Neural-network predictions for possibly hypothetical materials (not simulated directly).

At the ML-r2SCAN meta-GGA level, Ag$_6$PdGa [Cmmm] shows a formation energy per atom including spin-orbit coupling of -0.06 eV atom⁻¹. At the ML-r2SCAN meta-GGA level, Ba$_2$Pd$_4$NiGe$_3$ [P-4m2] shows a formation energy per atom including spin-orbit coupling of -0.56 eV atom⁻¹. At the ML-r2SCAN meta-GGA level, K$_2$TcTe$_3$ [Cmcm] shows a formation energy per atom including spin-orbit coupling of -0.67 eV atom⁻¹. At the ML-r2SCAN meta-GGA level, Rb2La2TiO7 [R-3c] shows a formation energy per atom including spin-orbit coupling of -2.79 eV atom⁻¹. At the ML-r2SCAN+U level, Ni$_2$VSbO$_6$ [P2$_1$/c] shows a formation energy per atom including spin-orbit coupling of -1.68 eV atom⁻¹. At the ML-r2SCAN meta-GGA level, Y$_2$Ni$_4$CuSb$_3$ [P-4m2] shows a formation energy per atom including spin-orbit coupling of -0.58 eV atom⁻¹. According to ML-r2SCAN meta-GGA, Ba$_2$In$_3$ [R-3m] has a formation energy per atom including spin-orbit coupling of -0.57 eV atom⁻¹. At the ML-r2SCAN meta-GGA level, Ba$_2$NiPt$_4$Sn$_3$ [P-4m2] shows a formation energy per atom including spin-orbit coupling of -0.66 eV atom⁻¹.